# A fitted model's guesses for materials that may not exist (not calculations)

We ran ML-r2SCAN+rVV10 on SrTeO₃·H₂O (P2₁/c, #14) and found that its hole effective mass m_h* is 5.1 m0. We ran ML-r2SCAN+U on Sr2O(PO4) (C2/c) and found that its hole effective mass m_h* is 9.4 m0. When BaLa₃Cr₃TeO₁₂ (P2/c, #13) is calculated with ML-r2SCAN+U, the hole effective mass m_h* is 9.0 m0. When LaAgPF (P4/nmm, #129) is calculated with ML-r2SCAN, the hole effective mass m_h* is 0.35 m0. We ran ML-r2SCAN+rVV10 on TlSrSCl (R3m, #160) and found that its hole effective mass m_h* is 0.93 m0. We ran ML-r2SCAN+rVV10 on UI₂Br₂O (C2, #5) and found that its hole effective mass m_h* is 1.84 m0. When TiTaVO₆ (P4₂nm, #102) is calculated with ML-r2SCAN, the hole effective mass m_h* is 14.7 m0. We ran ML-r2SCAN+rVV10 on Bi₂FeSe₄Br (C2/m, #12) and found that its hole effective mass m_h* is 0.88 m0. When Sr₃Cu₂O₄ (R3̄m, #166) is calculated with ML-r2SCAN, averaged at 300 K, over all directions, the mean hole effective mass m_h* is 12.3 m0. When Li₂RaSe₂ (R3, #146) is calculated with an ML model of a calculation of effective masses (r2SCAN on HSE06's structure, without spin-orbit coupling), the mean hole effective mass m_h* is 1.29 m0. We ran ML-r2SCAN on YP5O14 (Pnma) and found that its hole effective mass m_h* is 11.8 m0. When LiCu(SeO₄)(OH) (P2₁/m, #11) is calculated with ML-r2SCAN, the hole effective mass m_h* is 9.1 m0. When Mg₄InPSe₄ (P6₃mc, #186) is calculated with ML-r2SCAN+rVV10, the hole effective mass m_h* is 1.25 m0. We ran ML-r2SCAN+rVV10 on SiF4 (Imma) and found that its hole effective mass m_h* is 9.1 m0. We ran ML-r2SCAN+rVV10 on ordered Mg₀.₈Hg₀.₂S (I4̄, #82) and found that its hole effective mass m_h* is 1.79 m0. We ran ML-r2SCAN on TiAs₂O₇ (titanium pyroarsenate) (P4̄m2, #115) and found that its hole effective mass m_h* is 3.4 m0. When Ca2Y2HfThO9 (P1) is calculated with ML-r2SCAN, the hole effective mass m_h* is 4.0 m0. When Hf₇H₆Pb₇C₃N₂₂ (P2₁/c, #14) is calculated with ML-r2SCAN, the hole effective mass m_h* is 1.27 m0. We ran ML-r2SCAN+rVV10 on Ag₄CuBr₅ (R3m, #160) and found that its hole effective mass m_h* is 1.78 m0. We ran ML-r2SCAN on LuMn₂Cu₂F₁₅ (R3̄m, #166) and found that its hole effective mass m_h* is 6.2 m0. We ran ML-r2SCAN+rVV10 on GdO(NO3) (Cmme) and found that its hole effective mass m_h* is 2.64 m0. We ran ML-r2SCAN on Na3Hg2PaS6 (C2/m) and found that its hole effective mass m_h* is 1.50 m0. We ran ML-r2SCAN+U on BaW(PO₄)₂ (C2/m, #12) and found that its hole effective mass m_h* is 9.1 m0. We ran ML-r2SCAN on LiInTi₂O₆ (Pmc2₁, #26) and found that its hole effective mass m_h* is 4.4 m0. We ran ML-r2SCAN+rVV10 on Pb₄SnTeS₄ (R3m, #160) and found that its hole effective mass m_h* is 0.178 m0. We ran ML-r2SCAN+rVV10 on Na₂CeCl₆ (P4/m, #83) and found that its hole effective mass m_h* is 4.3 m0. We ran ML-r2SCAN on Li₂CaSiS₄ (I4̄2m, #121) and found that its hole effective mass m_h* is 0.88 m0. We ran ML-r2SCAN on FrRbAt₂O₆ (Pm, #6) and found that its hole effective mass m_h* is 0.52 m0. When CaSiN₂ (calcium silicon nitride) (P2₁/c, #14) is calculated with ML-r2SCAN, the hole effective mass m_h* is 1.23 m0. We ran ML-r2SCAN+rVV10 on C11H12N4O3S (P-1) and found that its hole effective mass m_h* is 9.6 m0. We ran ML-r2SCAN on K2BeH4 (Pnma) and found that its hole effective mass m_h* is 3.3 m0. When CuPd(CN)4 (Cmcm) is calculated with ML-r2SCAN+rVV10, the hole effective mass m_h* is 5.1 m0.